Mg7Zn4SnO12 (P3m1)
functional: ML-r²SCAN
hole mass: 1.77 m_e